## crystalline Ta3NbN4/HfO2 stack
ML-r2SCAN results
remark: a learned potential made the glass
unrelaxed work of adhesion: 1.40 J m⁻²